Estimated by a model fitted to DFT

Calculations on diffusion of the Cu_{Sc}-V_{Sc} complex in bixbyite Sc2O3 (q = -4) with estimated r²SCAN yield a migration barrier of 2.23 eV.
Calculations on Fe migration by the interstitial mechanism in GeO2 [P42/mnm] (rutile, charge +2) with ML-predicted r²SCAN yield a migration barrier of 0.78 eV.
With surrogate r²SCAN, we obtain for Pd interstitial migration in anatase TiO2 (q = +4) a migration barrier of 1.68 eV.
With ML-predicted r²SCAN, we obtain for diffusion of the Sb_{Ir}-V_{Ir} complex in Ir a migration barrier of 2.43 eV.